The following values are all machine-learning estimates of the named functional's results, rather than calculations or measurements. Some random noise has been added.

The estimated r2SCAN+rVV10 value of the relaxed separation work for Au(111) on BaWO4(001) (scheelite type) with Cl at 0.85 monolayer coverage trapped beneath the film (remark: this method failed a lab check: a work of adhesion's change between two substrates) is 0.45 J/m2.
The estimated DFT-HSE06 result for the cumulative binding energy of the vacancy-dopant cluster SiMg2V in diamond-cubic Ge (remark: all defects neutral) is 3.2 eV.
If you need the segregation energy per dopant atom for interstitial Al located at the Ge(100)/Hf3Rh5 (relaxed from COD 1523697) boundary (remark: an idealized interface), estimated DFT-r2SCAN gives -2.7 eV.
Note on Rh(111) on Pt-terminated PtCoO2(0001) (delafossite type) with P impurities at 8.3e14 cm⁻² between them (remark: this method has passed no lab check, and failed one on pairs that react): work of separation (relaxed separated slabs minus the joined interface, per unit area, with the impurity on its preferred side) with estimated r2SCAN+rVV10 is 4.2 J/m2.
For a system consisting of interstitial Co at the plane of contact between a-HfO2 and Si3Ge(001) (remark: an idealized interface; a learned potential made the glass), the estimated DFT-r2SCAN bulk-to-interface transfer energy (dopant energy at the best interface site minus that in the semiconductor) is -1.1 eV.
For a system consisting of an overlayer of Pt(111) on LiCl(110) (rock salt type) with 11.0 P atoms per square nanometre at the buried interface (remark: not checked against measurements), the estimated DFT-r2SCAN relaxed work of separation (impurity left on the energetically preferred surface) is about 0.09 J/m2.
System: a single Li interstitial attached to a cluster of three Mg substituted next to a vacancy in diamond cubic silicon (Fd-3m, cubic) (remark: all defects neutral); functional: estimated DFT-HSE06; interstitial-to-cluster binding energy: about 1.1 eV.
Evaluating the work of adhesion (energy per area to part the interface into relaxed surfaces, leaving the impurity where the energy is lower) for Be(0001) on MoB2(10-14) (rhombohedral MoB2 type) with 5.7 atoms/nm² of Ti trapped beneath the film (remark: this method has passed no lab check, and failed one on pairs that react) with estimated r2SCAN+rVV10 gives about 2.67 J/m2.
Based on estimated DFT-r2SCAN, the solute segregation energy (energy with the dopant at its preferred interface site less that with it in the semiconductor) for an extra Au atom between lattice sites at the interface of Si(111) with an overlayer of Bi (remark: an idealized interface) is estimated at about -2.3 eV.
The value we adopt for the estimated DFT-HSE06 interstitial trapping energy of the B interstitial added to the dopant-decorated vacancy Si2V in diamond-cubic Ge (remark: all defects neutral) is about 5.63 eV.
The value we adopt for the estimated DFT-r2SCAN work of separation (relaxed separated slabs minus the joined interface, per unit area, with the impurity on its preferred side) of the In(101)/TiO2-terminated SrTiO3(001) (cubic perovskite type) interface after the addition of 6.6e14 Zr atoms per square centimetre (remark: not checked against measurements) is 2.27 J/m2.
With exchange and correlation described by estimated DFT-r2SCAN, the dopant segregation energy (positive if the dopant prefers the semiconductor interior to every interface site) for an extra B atom between lattice sites at an interface site in the HfRh (relaxed from COD 1522742)/Si(100) stack (remark: an idealized interface) is -2.9 eV.
Turning to a pair made of substitutional tantalum on the zinc site and a native sulfur interstitial in zinc-blende ZnS, the estimated DFT-HSE06 complex binding energy (neutral pair from neutral constituents, positive means attraction) amounts to about 3.7 eV.
For Ta2AlC (MAX phase) on Si(100) with a single Se atom replacing Si at the interface (remark: an idealized interface), we find the estimated DFT-r2SCAN segregation energy (best interface site versus semiconductor bulk, negative values favour pile-up) to be -2.22 eV.
In the case of the Zn–Zr complex (Zn_{i}–Zr_{i}) in monoclinic HZO (Pc, No. 7, an ordered alloy), the pair binding energy for neutral pair from neutral constituents (positive means attraction) from estimated DFT-HSE06 is -0.68 eV.
Using estimated DFT-r2SCAN, we find that the relaxed interfacial work of separation for the In(101)/Sr-terminated SrVO3(001) (cubic perovskite type) boundary decorated with an amount of Cl equivalent to 1/2 ML (remark: not checked against measurements) is about 0.5 J/m2.
